pretty sure the ML-estimated room-temperature thermal conductivity of CeTa7O19 is 2.5 W/mK
AgGa0.15In0.85Te2: ML-estimated heat conductivity = 1.9 W/(m K)
Zr0.92Hf0.08C0.99 has a room-temperature ML-estimated room-temperature thermal conductivity of 25 W/(m K).
<!-- Ca5Al2Pd6 ML-estimated heat conductivity: 32 W/(m K) -->
-- ML-estimated thermal conductivity of Ba0.89Sr0.11F2 is 2.9 W m⁻¹ K⁻¹
GdZn4B3O10 has an ML-estimated total thermal conductivity that is 0.0290 W/(cm K).
Moreover, Zn0.986S0.151Te0.604Sb0.259 has an ML-estimated thermal conductivity κ of 2.46 W/(m K).
Worth remembering: Sr0.9Ca0.1HfO3 has an ML-estimated thermal conductivity k of 4.15 W/(m K).